README: all listed values are machine-learned estimates of what the stated method would give and should not be cited as calculations or measurements. Some random noise has been added.

For reference, the estimated r2SCAN+rVV10 work of separation (relaxed, with the impurity staying on whichever surface gives the lower energy) for the tin (100)/rhombohedral MoB2-structured molybdenum diboride (10-14) interface with Al at 0.40 monolayer coverage (remark: this method has passed no lab check, and failed one on pairs that react) is 1.6 J m⁻².
System: the ruthenium (0001)-on-tantalum nitride (10-10) (tungsten carbide type) interface carrying an amount of S equivalent to 1/2 ML (remark: not checked against measurements); functional: estimated r²SCAN; relaxed film-substrate work of separation: 0.1 J m⁻².
Evaluating the work of separation after relaxation for indium (101) deposited over a sheet density of 4.8e14 C atoms per cm² on Co2Si-structured dinickel silicide (210) (remark: not checked against measurements) with estimated r²SCAN gives 1.3 J m⁻².
The predicted separation energy per unit area (after relaxation, impurity kept on the side that minimizes the energy) for silver (001) bonded to ruthenium diboride-structured ruthenium diboride (110) with Cl at a dose of 1.4e15 cm^-2 in between (remark: this method has passed no lab check, and failed one on pairs that react), using estimated r2SCAN+rVV10, is 2.0 J m⁻².
In the case of a complex of the sulfur interstitial and the sodium interstitial in 2H-tungsten diselenide (P63/mmc), the pair binding energy (positive if bound) for neutral pair from neutral constituents from estimated HSE06 is 0.7 eV.
For a system consisting of a complex of an added C atom on top of the layer and a single S adatom at nearest-neighbour separation in 1L tungsten diselenide, the estimated HSE06 neutral complex binding energy is about 1.7 eV.
What does estimated HSE06 give for the pairing energy (neutral defects, > 0 is attractive) of a Re atom occupying a Mo lattice site next to the Fe interstitial (Re_Mo–Fe_i) in 2H-moly disulfide? about 0.88 eV.
The short answer is that the estimated HSE06 binding energy (neutral defects, > 0 is attractive) for the Zr-Ti pair (Zr_Al–Ti_i) in B3 AlAs is about 0.88 eV.
The complex binding energy for neutral defects (energy released on pairing) obtained with estimated HSE06 for the (Te_O–Zn_i) defect complex in monoclinic ordered Hf0.5Zr0.5O2 (Pc, no. 7, ordered mixed crystal) is 0.2 eV.
Estimated r²SCAN predicts the best-site segregation energy for substitutional C on the Si site at the boundary between Si3Ge (001) and a film of amorphous Ta0.8B0.2O2.3 (remark: an idealized interface; a learned potential made the glass) to be -1.1 eV.
If estimated HSE06 is used for interstitial Na next to interstitial Zn in rutile SnO2 (P42/mnm), the resulting binding energy (positive if they attract) (between neutral defects) is 0.7 eV.
For a system consisting of the Cr_i defect attached to a dopant-vacancy complex of composition As3V in diamond cubic silicon (Fd3̄m) (remark: all defects neutral), the estimated HSE06 stepwise interstitial binding energy is 2.3 eV.
For a Re$_\text{In}$-Ba$_\text{In}$ pair in indium phosphide, the pairing energy for neutral pair from neutral constituents (> 0 is attractive) expected from estimated HSE06 is 0.94 eV.
